{"compound": "trigonal Ba2Nb2At4RuS4", "space_group": "P3", "method": "ML-r2SCAN+rVV10", "Debye characteristic temperature [K]": 161}